- two-layer YCTe: ML-r2SCAN+rVV10 (remark: this method failed a lab check) work of separation 0.303 J/m^2
- bilayer Mn3Sb4: ML-r2SCAN+rVV10 (remark: this method failed a lab check) work of separation 0.465 J/m^2
- two-layer PbBr2: ML-r2SCAN+rVV10 (remark: this method failed a lab check) work of separation 0.200 J/m^2
- two-layer MnBi2Te4: ML-r2SCAN+rVV10 (remark: this method failed a lab check) work of separation 0.301 J/m^2
- bilayer MoNi3: ML-r2SCAN+rVV10 (remark: this method failed a lab check) work of separation 0.397 J/m^2
- two-layer Nb2AgTe4: ML-r2SCAN+rVV10 (remark: this method failed a lab check) work of separation 0.449 J/m^2
- bilayer TaFeSe3: ML-r2SCAN+rVV10 (remark: this method failed a lab check) work of separation 0.315 J/m^2
- two-layer CrO3: ML-r2SCAN+rVV10 (remark: this method failed a lab check) work of separation 0.283 J/m^2
- two-layer MnSeO3: ML-r2SCAN+rVV10 (remark: this method failed a lab check) work of separation 0.374 J/m^2
- two-layer NbS2Br2: ML-r2SCAN+rVV10 (remark: this method failed a lab check) work of separation 0.224 J/m^2
- two-layer Pb3As2Te6: ML-r2SCAN+rVV10 (remark: this method failed a lab check) work of separation 0.349 J/m^2
- two-layer LiIO3: ML-r2SCAN+rVV10 (remark: this method failed a lab check) work of separation 0.523 J/m^2
- two-layer Nb3TeO7: ML-r2SCAN+rVV10 (remark: this method failed a lab check) work of separation 0.401 J/m^2
- bilayer HfGeTe4: ML-r2SCAN+rVV10 (remark: this method failed a lab check) work of separation 0.345 J/m^2
- two-layer LuCuP2Se6: ML-r2SCAN+rVV10 (remark: this method failed a lab check) work of separation 0.265 J/m^2
- two-layer NbFeTe3: ML-r2SCAN+rVV10 (remark: this method failed a lab check) work of separation 0.336 J/m^2
- two-layer CuInP2Se6: ML-r2SCAN+rVV10 (remark: this method failed a lab check) work of separation 0.277 J/m^2
- 2L-CuSbP2Se6 (SG 148): ML-r2SCAN+rVV10 (remark: this method failed a lab check) work of separation 0.277 J/m^2
- bilayer PdAsSe: ML-r2SCAN+rVV10 (remark: this method failed a lab check) work of separation 0.461 J/m^2
- two-layer LiNbCl6: ML-r2SCAN+rVV10 (remark: this method failed a lab check) work of separation 0.215 J/m^2
- two-layer CrPS3: ML-r2SCAN+rVV10 (remark: this method failed a lab check) work of separation 0.270 J/m^2
- bilayer HfNF: ML-r2SCAN+rVV10 (remark: this method failed a lab check) work of separation 0.400 J/m^2
- two-layer VSe2Cl2: ML-r2SCAN+rVV10 (remark: this method failed a lab check) work of separation 0.232 J/m^2
- two-layer CdTe2: ML-r2SCAN+rVV10 (remark: this method failed a lab check) work of separation 0.372 J/m^2
- bilayer Nb2Te3: ML-r2SCAN+rVV10 (remark: this method failed a lab check) work of separation 0.369 J/m^2
- two-layer CoTe2: ML-r2SCAN+rVV10 (remark: this method failed a lab check) work of separation 0.786 J/m^2
- two-layer Ba2FeO3I: ML-r2SCAN+rVV10 (remark: this method failed a lab check) work of separation 0.300 J/m^2
- two-layer YPS4: ML-r2SCAN+rVV10 (remark: this method failed a lab check) work of separation 0.217 J/m^2
- two-layer VGeTe3: ML-r2SCAN+rVV10 (remark: this method failed a lab check) work of separation 0.299 J/m^2
- two-layer InTeBr: ML-r2SCAN+rVV10 (remark: this method failed a lab check) work of separation 0.203 J/m^2
- bilayer V2S: ML-r2SCAN+rVV10 (remark: this method failed a lab check) work of separation 0.518 J/m^2
- bilayer Mg2Al2Te5: ML-r2SCAN+rVV10 (remark: this method failed a lab check) work of separation 0.227 J/m^2